Properties predicted by machine learning for possibly hypothetical materials:

ML-DFT-PBEsol run on Ti2Zn in I4/mmm finished: room-temperature resistivity = 45.3 μΩ-cm
ML-DFT (r2SCAN) run on Yb₅Y₄Ge₃B₃ in I-4, no. 82 finished: room-temperature resistivity = 138 μΩ-cm